Surrogate-model predictions

surrogate HSE06 hybrid DFT predicts that the N$_{\mathrm{Ge}}$–Pt$_{\mathrm{Ge}}$ center in Ge (remark: shallow levels aren't counted) has a (+1/0) donor level below the conduction band of 0.59 eV.
ML-estimated HSE06 hybrid DFT gives the B$_{\mathrm{Al}}$–Ba$_{\mathrm{Al}}$ center in aluminum arsenide (AlAs) (remark: shallow levels aren't counted) a (0/-1) acceptor level below the conduction band of 1.2 eV.